1. Fe2GeTe4 (space group P-42m), (001) slab: ML-r2SCAN meta-GGA γ_surf 0.13 J/m^2
2. IrNi2Mg (space group Cmmm), (511) slab: ML-r2SCAN meta-GGA γ_surf 1.96 J/m^2
3. Ba2BeIn2Se6 (space group Cmm2), (111) surface: ML-r²SCAN+rVV10 γ_surf 0.54 J/m^2
4. Pb3CaS4 (space group Pm-3m), (110) slab: ML-r²SCAN+rVV10 γ_surf 0.50 J/m^2
5. Zr2Ag (space group Fm-3m), (210) slab: ML-r2SCAN meta-GGA γ_surf 1.69 J/m^2
6. Ho4O4Se3 (space group Amm2), (013) slab: ML-r²SCAN+rVV10 γ_surf 1.10 J/m^2
7. MnSc3Si2 (space group Pnma), (001) slab: ML-r2SCAN meta-GGA γ_surf 1.52 J/m^2
8. Al3NiSc (space group Pnma), (001) slab: ML-r2SCAN meta-GGA γ_surf 1.66 J/m^2
9. Ni5Hf2As5Se16 (space group F-43m), (111) slab: ML-r2SCAN meta-GGA γ_surf 0.30 J/m^2
10. ordered CaGe0.5Si0.5 (space group Amm2), (100) slab: ML-r2SCAN meta-GGA γ_surf 0.75 J/m^2
11. Pt2Rh (space group Immm), (011) slab: ML-r2SCAN meta-GGA γ_surf 2.13 J/m^2
12. LaSiN2H (space group Pca2_1), (100) slab: ML-r2SCAN meta-GGA γ_surf 1.33 J/m^2